Approximate values from a learned model for known or invented materials (not simulated directly)

ML-r²SCAN run on Mo₄TiSi₃ (I4/mcm) finished: longitudinal sound velocity = 7.31 km s⁻¹
ML-r²SCAN run on Cu₁₇Mn₃Ti₂Ba₆As₁₅ (Pmmn) finished: current spin polarisation P = 5 %
ML-r2SCAN+rVV10 and r2SCAN run on AlMgAgSe₃ (Cm) finished: IR intensity of the most intense mode = 355 km/mol
ML-r²SCAN run on CaGeHfO₅ (C2/c) finished: predicted dE_g^dir/d ln V = -3.02 eV
ML-r²SCAN run on Mn₂CuIr₄Sc (P4/mmm) finished: width of the photon-energy range with hyperbolic dispersion = 0.000 eV
ML-r²SCAN run on Sn₂CoFeTa₂ (Cm) finished: thin-film piezo coefficient e31f (max.) = 1.67 C/m²
ML-r²SCAN run on Y2Ni2Sn (P4/mbm) finished: Poisson's coefficient ν = 0.321
ML-r2SCAN+SOC run on KAgSnTe2 (Pnma) finished: valence-band spin-splitting coefficient α = 0.0000 eV Å
ML-r²SCAN run on PtCu (P4/mmm) finished: constant-volume specific heat (Cv, 298 K) = 0.185 J/g·K
ML-HSE06 run on Ca3Cd3SbP24N43 (F222) finished: birefringence δ = 0.036
ML-HSE06 run on NpAc₂LaO₈ (P2/m) finished: predicted E_g^SOC = 2.07 eV
ML-r2SCAN+rVV10 run on La4Sb2PS (P2/m) finished: average interband ε₂ between 800 and 2500 nm = 2.1
ML-r²SCAN run on RuPdSrP₂ (I4̄m2) finished: interband part of Im ε(ω) at a photon energy of 1.5 eV = 14.7
ML-HSE06 run on Mn₃Te₆Mo₃As₅W (P1̄) finished: predicted min. direct gap = 0.81 eV
ML-HSE06+SOC run on Al₀.₂₅Ga₀.₇₅As₀.₂₅P₀.₇₅–GaAs₁₋ₓSbₓ (x = 0.25) heterointerface (substrate: GaAs(001)) finished: predicted energy gap of the first layer = 1.76 eV
ML-HSE06 run on Th(CO₃)(OH)₂ (P2₁) finished: predicted lowest direct energy gap with spin–orbit effects = 6.44 eV